{"compound": "C8H12FeK2O12", "space_group": "R-3", "method": "ML-r²SCAN+rVV10", "remark": "without LO-TO splitting", "ω_max(Γ) [cm^-1]": 3361}
{"compound": "KYTiO4", "space_group": "P4/nmm", "method": "ML-r2SCAN meta-GGA", "remark": "without LO-TO splitting", "ω_max(Γ) [cm^-1]": 861}
{"compound": "Al2InBS6", "space_group": "P31", "method": "ML-r2SCAN meta-GGA", "remark": "without LO-TO splitting", "ω_max(Γ) [cm^-1]": 666}
{"compound": "La3Ga2AlO9", "space_group": "P-1", "method": "ML-HSE06 hybrid DFT", "remark": "without LO-TO splitting", "ω_max(Γ) [cm^-1]": 773}
{"compound": "Ca2Si3Se4S4", "space_group": "R-3m", "method": "ML-HSE06 hybrid DFT", "remark": "without LO-TO splitting", "ω_max(Γ) [cm^-1]": 598}
{"compound": "CrCl2 (chromium chloride)", "space_group": "C2/m", "method": "ML-r²SCAN+U+rVV10", "remark": "without LO-TO splitting", "ω_max(Γ) [cm^-1]": 338}
{"compound": "C5H5N3O4", "space_group": "P21/c", "method": "ML-r2SCAN meta-GGA", "remark": "without LO-TO splitting", "ω_max(Γ) [cm^-1]": 3261}
{"compound": "ScAu3S6", "space_group": "R3", "method": "ML-r2SCAN meta-GGA", "remark": "without LO-TO splitting", "ω_max(Γ) [cm^-1]": 371}
{"compound": "C13H22O", "space_group": "P21", "method": "ML-r²SCAN+rVV10", "remark": "without LO-TO splitting", "ω_max(Γ) [cm^-1]": 3218}
{"compound": "KNa2AlO3 (potassium sodium aluminum oxide)", "space_group": "Pnma", "method": "ML-HSE06 hybrid DFT", "remark": "without LO-TO splitting", "ω_max(Γ) [cm^-1]": 857}
{"compound": "SrSeS3", "space_group": "P21/c", "method": "ML-r²SCAN+rVV10", "remark": "without LO-TO splitting", "ω_max(Γ) [cm^-1]": 415}
{"compound": "LaFeIrO6 (lanthanum iron iridium oxide)", "space_group": "P312", "method": "ML-r²SCAN+U", "remark": "without LO-TO splitting", "ω_max(Γ) [cm^-1]": 710}